Estimates for ideal, clean interfaces

Fd-3m HfW2(110) on P4/mmm FeNi(001)
functional: ML-predicted r2SCAN+rVV10
separation work: 5.1 J/m^2

orthorhombic Mo2C(010) deposited on rhombohedral Ni3C(01-12)
functional: ML-predicted r2SCAN+rVV10
separation work: 5.4 J/m^2

Im-3m Li(111) on Fm-3m PtIn2(111)
functional: ML-predicted r2SCAN+rVV10
separation work: 1.9 J/m^2

I4/mmm TiH2(112) on R-3m Y2C(0001)
functional: ML-predicted r2SCAN+rVV10
separation work: 2.1 J/m^2

antifluorite K2Te(111) deposited on tetragonal LuPO4(110)
functional: ML-predicted r2SCAN+rVV10
separation work: 0.5 J/m^2

cubic ScB12(111) deposited on cubic Mg2Ge(111)
functional: ML-predicted r2SCAN+rVV10
remark: this method failed a lab check: work of separation
separation work: 1.8 J/m^2

Co(0001) on ZnWO4(010) (wolframite structure)
functional: ML-predicted r2SCAN+rVV10
remark: this method failed a lab check: a work of adhesion's change between two substrates
ideal work of separation (W_sep): 1 J/m^2

Pm-3m TbZn(110) on I4/mmm NbPd3(101)
functional: ML-predicted r2SCAN+rVV10
separation work: 3.5 J/m^2

P-3m1 HfTe2(0001) on Cmcm ScGe(111)
functional: ML-predicted r2SCAN+rVV10
separation work: 0.6 J/m^2

hexagonal Tm(10-11) deposited on hexagonal MoS2(0001)
functional: ML-predicted r2SCAN+rVV10
remark: this method failed a lab check: work of separation
separation work: 2 J/m^2

Cmc21 BaMgF4(010) on P4mm BaTiO3(100)
functional: ML-predicted r2SCAN+rVV10
separation work: 1.2 J/m^2

Pnma Ir2Si(010) on Fm-3m MgS(100)
functional: ML-predicted r2SCAN+rVV10
remark: this method failed a lab check: work of separation
separation work: 1 J/m^2